Estimated by a model fitted to DFT

Calculations on a Pmmn Ag3Sn(100)/Pmmn Cu3Al(100) stack with surrogate r2SCAN+rVV10 yield an interface separation energy of 2.1 J m⁻².

With surrogate r2SCAN+rVV10, we obtain for a P6222 NbGe2(10-11)/Fm-3m SrO(100) stack (remark: this method failed a lab check: work of separation) an interface separation energy of 1 J m⁻².

With surrogate r2SCAN+rVV10, we obtain for a P63/mmc PtSn(10-10)/I4/mmm Sr2TiO4(001) stack (remark: this method failed a lab check: work of separation) an interface separation energy of 0.8 J m⁻².

Calculations on P-3m1 NiTe2(0001) on Fd-3m ScNi2(100) with surrogate r2SCAN+rVV10 yield an interface separation energy of 2.6 J m⁻².

Calculations on an I-4 Ti3Ge(101)/Pnnm FeP2(001) stack with surrogate r2SCAN+rVV10 (remark: this method failed a lab check: work of separation) yield an interface separation energy of 4.4 J m⁻².

Calculations on a P63/m Nb3S4(11-20)/R-3m CdCN2(01-12) stack with surrogate r2SCAN+rVV10 (remark: this method failed a lab check: work of separation) yield an interface separation energy of 0.7 J m⁻².

Calculations on a Fm-3m La(111)/R-3 ZnGeO3(0001) stack with surrogate r2SCAN+rVV10 (remark: this method failed a lab check: work of separation) yield an interface separation energy of 2.2 J m⁻².

Calculations on Ag(111) bonded to V2C(111) with surrogate r2SCAN+rVV10 (remark: this method has passed no lab check, and failed one on pairs that react) yield a work of interfacial separation per unit area of 2.4 J m⁻².

With surrogate r2SCAN+rVV10, we obtain for a Fm-3m HfB12(111)/R-3m Bi(0001) stack an interface separation energy of 0.9 J m⁻².

With surrogate r2SCAN+rVV10, we obtain for a P4/mmm CoPt(001)/R-3c Ti2O3(0001) stack an interface separation energy of 2.6 J m⁻².

With surrogate r2SCAN+rVV10, we obtain for P6422 TaSi2(0001) on Fm-3m Fe3Si(100) an interface separation energy of 4.7 J m⁻².

With surrogate r2SCAN+rVV10, we obtain for a Pm-3m MgAu(110)/Pbcn V2C(010) stack an interface separation energy of 2.7 J m⁻².

With surrogate r2SCAN+rVV10, we obtain for Ce(001) bonded to C54-structured TiSi2(111) (remark: this method has passed no lab check, and failed one on pairs that react) a work of interfacial separation per unit area of 2.7 J m⁻².

Calculations on a P-4m2 CdZnTe2(112) [zincblende (110)]/I-42d AgGaSe2(101) stack with surrogate r2SCAN+rVV10 yield an interface separation energy of 0.5 J m⁻².

With surrogate r2SCAN+rVV10, we obtain for an I4/mcm Nb5Si3(101)/R-3m B6O(01-12) stack (remark: this method failed a lab check: work of separation) an interface separation energy of 4.2 J m⁻².

With surrogate r2SCAN+rVV10, we obtain for a Ccce AuSn4(001)/P63/mmc Zr(0001) stack an interface separation energy of 2.8 J m⁻².

Calculations on a Fd-3m SrPd2(100)/Pca21 CoAsS(010) stack with surrogate r2SCAN+rVV10 (remark: this method failed a lab check: work of separation) yield an interface separation energy of 1.8 J m⁻².

Calculations on Ag(001) bonded to Nb2C(01−12) with surrogate r2SCAN+rVV10 (remark: this method has passed no lab check, and failed one on pairs that react) yield a work of interfacial separation per unit area of 2.3 J m⁻².

Calculations on Pm-3m SrMg(100) on R-3m PtCoO2(0001) with surrogate r2SCAN+rVV10 yield an interface separation energy of 4.6 J m⁻².

With surrogate r2SCAN+rVV10, we obtain for a Fm-3m Ca(100)/Fdd2 Y3Ge5(001) stack an interface separation energy of 1.9 J m⁻².

Calculations on a Pnma Fe3C(010)/Pm-3m FeCo(110) stack with surrogate r2SCAN+rVV10 yield an interface separation energy of 4.7 J m⁻².

Calculations on a Fm-3m Co(111)/Immm CsS(010) stack with surrogate r2SCAN+rVV10 (remark: this method failed a lab check: work of separation) yield an interface separation energy of 1.1 J m⁻².

With surrogate r2SCAN+rVV10, we obtain for a P63/mmc BaAgSb(10-10)/Fm-3m Rb2PtCl6(110) stack an interface separation energy of 1.1 J m⁻².

Calculations on Pm-3m VIr3(110) on I4/mmm La2BiO2(101) with surrogate r2SCAN+rVV10 yield an interface separation energy of 2.3 J m⁻².